Estimates from a network trained on simulations for materials that may not exist (not calculations):

We ran ML-r2SCAN+rVV10 on Zr2Se3 in #10 and found that its bulk modulus B_0 is 68 GPa.